Surrogate-model predictions

Compound, System, Method, Complex binding energy with E_F at the valence band's top [eV]
rutile SnO2, Na_Sn substitutional defect with Ge occupying one Sn site as its nearest neighbour, ML-estimated HSE06, 0.52